Approximate values: calculated results with some random noise added.

The approximate DFT-HSE06 functional places the segregation energy from bulk Si₀.₇₅Ge₀.₂₅ for Si₀.₇₅Ge₀.₂₅ on (001) Si with As substitution for either Ge or Si at the interface (at a coverage of 1.69 × 10¹⁴ atoms cm⁻²) (remark: the alloy is an ordered stand-in) at -0.04 eV.
At the approximate DFT-r2SCAN level, the unrelaxed work of adhesion for a largely disordered Hf₃Os electrode on HfO₂, interfacial oxygen 2 nm⁻² (remark: a learned potential made the glass) is 4.39 J m⁻².
The table lists the approximate dielectric-dependent hybrid + SOC VBM of LaAl₀.₂₅Lu₀.₇₅O₃ relative to LaAl₀.₅Y₀.₅O₃ for the LaAl₀.₂₅Lu₀.₇₅O₃/LaAl₀.₅Y₀.₅O₃ interface, (001) orientation, at the in-plane lattice constant of LaAl₀.₅Y₀.₅O₃ as 0.6 eV.
For a system consisting of tetragonal ScVO₄(110) deposited on orthorhombic Cu₃AsS₄(110), the approximate r²SCAN+rVV10 with HSE06 band edges VBM of ScVO₄ relative to Cu₃AsS₄ is -3.6 eV.
The segregation energy from bulk In₀.₂₅Ga₀.₇₅As for Cd in place of Ga or In at the interface of In0.25Ga0.75As on GaAs(001) (0.78×10¹⁴ per cm²), according to approximate DFT-r2SCAN, is -0.01 eV.
Based on approximate r²SCAN (VASP, relaxed, k points: 4), the n-SBH change for a-Ti₀.₅₀(Si,Ge)0.50/Si₀.₅Ge₀.₅ contact sample 14 with interstitial P in the film (site 1, neighbors: 1 Ti, 2 Ge, 4 Si) is estimated at 0.1 eV.
System: the PtTeS/WSe₂ vdW heterojunction (remark: unreliable, as it has next to no gap; this method failed a lab check: barrier for holes); functional: approximate r²SCAN+rVV10 with HSE06 band edges; VBM of WSe₂ relative to PtTeS: 1.29 eV.
This section concerns In0.75Al0.25As/InAs0.5P0.5 on In0.75Ga0.25As(001), whose CBM of InAs₀.₅P₀.₅ relative to In₀.₇₅Al₀.₂₅As in approximate HSE06 + SOC is about 0.10 eV.
Based on approximate r²SCAN+rVV10 with HSE06 band edges, the VBM of ZnS relative to SnO for F-43m ZnS(100) on P4/nmm SnO(001) is estimated at -1.01 eV.
The approximate DFT-r2SCAN three-dimensional migration energy for Hᵢ migration in GaSb (q=+1) is about 0.73 eV.
Density functional theory with approximate DFT-r2SCAN puts the relative energy of the most stable configuration found at 3.23 Å separation (q = +3, closest pair set to zero) for Sc_Ga–V_N in GaN at -0.34 eV.
Checked the approximate r²SCAN+rVV10 rigid work of separation for PdSe₂ monolayer supported on Cr(110) (remark: the sheet didn't stay whole) and got 4.97 J m⁻².
Approximate DFT-r2SCAN predicts the Eb (C_N′ + N_O′ ⇌ (C_N-N_O)′′, energy released on pairing) for C_N–N_O in sinoite (Si₂N₂O) to be -0.70 eV.
